Ca2O6RuTi (R3, rhombohedral) / ML-r²SCAN+U / elastic stiffness C11: 283 GPa
CCo2PTb (Cmcm, orthorhombic) / ML-r2SCAN meta-GGA / elastic stiffness C11: 297 GPa
AlO5PPb (P3121, trigonal) / ML-r2SCAN meta-GGA / elastic stiffness C11: 127 GPa
Cu5Hg2Pd2 (Cmmm, orthorhombic) / ML-r2SCAN meta-GGA / elastic stiffness C11: 173 GPa
Bi3Zn2Sb3Se14 (P-1) / ML-r2SCAN meta-GGA / elastic stiffness C11: 46 GPa
LaY6Te8 (Fm-3m) / ML-r²SCAN+rVV10 / elastic stiffness C11: 140 GPa
Ga18LaRh2Ta2Y (Cm, monoclinic) / ML-r2SCAN meta-GGA / elastic stiffness C11: 178 GPa
Pb3(AsO4)2 (R-3m) / ML-r²SCAN+rVV10 / elastic stiffness C11: 129 GPa
Dy2SeSn (I41/amd, tetragonal) / ML-r²SCAN+rVV10 / elastic stiffness C11: 165 GPa
Ag4RhZn3 (P4/mmm, tetragonal) / ML-r2SCAN meta-GGA / elastic stiffness C11: 157 GPa
Ru3In (P63/mmc) / ML-r2SCAN meta-GGA / elastic stiffness C11: 317 GPa
Sr2CuZrSe5 (Cmc21) / ML-r²SCAN+rVV10 / elastic stiffness C11: 97 GPa